{"compound": "1L Bi2Te3 in contact with TiSe2", "method": "ML-r²SCAN+rVV10 with HSE06 band edges", "remark": "this method failed a lab check", "n-type Schottky barrier [eV]": 0.26}
{"compound": "1L α-In2Se3 (octahedral In down) in contact with Fe(110)", "method": "ML-r²SCAN+rVV10 with HSE06 band edges", "remark": "this method failed a lab check", "n-type Schottky barrier [eV]": 0.01}